Crystal & Functional & Remark & Ec − EF at the interface [eV] \\
\hline
RhO₂ contact on 3C-SiC(100) & ML-r2SCAN with HSE06 band edges & this method failed a lab check & 0.58 \\
Fe on H-terminated diamond(110) & ML-r2SCAN with HSE06 band edges & this method failed a lab check & 4.91 \\